Ru3Ta on top of Al2O3, with 4.5 O/nm² at the interface by ML-r2SCAN (remark: a learned potential made the glass; this method failed a lab check) → effective work function 4.8 eV
largely disordered BeTa on amorphous HfSiO4 by ML-r2SCAN (remark: a learned potential made the glass; this method failed a lab check) → effective work function 4.0 eV
Re3Ir on top of Al2O3 by ML-r2SCAN (remark: a learned potential made the glass; this method failed a lab check) → effective work function 4.5 eV
crystalline NbTi on top of ZrO2, with 4.5 O/nm² at the interface by ML-r2SCAN (remark: a learned potential made the glass; this method failed a lab check) → effective work function 3.6 eV
crystalline TiWN2 on top of HfSiO4, with 7 O/nm² at the interface by ML-r2SCAN (remark: a learned potential made the glass; this method failed a lab check) → effective work function 5.8 eV
crystalline MoZr on amorphous HfO2 by ML-r2SCAN (remark: a learned potential made the glass; this method failed a lab check) → effective work function 3.6 eV
crystalline MoHfC2 on top of Al2O3 by ML-r2SCAN (remark: a learned potential made the glass; this method failed a lab check) → effective work function 3.9 eV
crystalline V3Tl on top of ZrO2, with 4.5 O/nm² at the interface by ML-r2SCAN (remark: a learned potential made the glass; this method failed a lab check) → effective work function 3.9 eV